tetragonal GaNaSe2 (No. 115) | ML-r2SCAN meta-GGA | predicted bandgap energy 1.16 eV
orthorhombic PbS (No. 19), (100) surface, from the bulk band edges | ML-HSE06 hybrid DFT | IP 5.15 eV
orthorhombic Hf2KF7 (No. 19) | ML-r2SCAN+U (remark: without LO-TO splitting) | maximum zone-center phonon frequency (no LO-TO splitting) 591 cm⁻¹
Zn-doped Al at 450 K | ML-r2SCAN meta-GGA | Gibbs free energy of grain boundary segregation -0.16 eV